Neural-network predictions

[ML-r²SCAN] LaRh3Zn4 [P4/mmm]: interband imaginary permittivity ε″ at 0.5 eV = 61
[ML-r²SCAN] Ta5Te4 [I4/m]: interband imaginary permittivity ε″ at 0.5 eV = 51
[ML-r²SCAN] monoclinic Ho2Ge4Ga3 [C2/m]: interband imaginary permittivity ε″ at 0.5 eV = 60
[ML-r²SCAN] tetragonal Ni4CuIn5 [P4/mmm]: interband imaginary permittivity ε″ at 0.5 eV = 25.4
[ML-r²SCAN] hexagonal Nb3S4 [P63/m]: interband imaginary permittivity ε″ at 0.5 eV = 10.7
[ML-r²SCAN] tetragonal Sc2TaRu3 [P4/mmm]: interband imaginary permittivity ε″ at 0.5 eV = 21.8
[ML-r²SCAN] trigonal ScZnPd2Mo2 [P-3m1]: interband imaginary permittivity ε″ at 0.5 eV = 59
[ML-r²SCAN] tetragonal Sc4Zn4Fe4Ni3Rh [I-4m2]: interband imaginary permittivity ε″ at 0.5 eV = 81
[ML-r²SCAN] orthorhombic Pa2InSi2 [Pbam]: interband imaginary permittivity ε″ at 0.5 eV = 64
[ML-r²SCAN] hexagonal Ca2GaIn [P63/mmc]: interband imaginary permittivity ε″ at 0.5 eV = 30.8
[ML-r²SCAN] hexagonal LaPdNiAl [P-6m2]: interband imaginary permittivity ε″ at 0.5 eV = 68
[ML-r²SCAN] tetragonal Cu5Pd2Si [I4/mmm]: interband imaginary permittivity ε″ at 0.5 eV = 74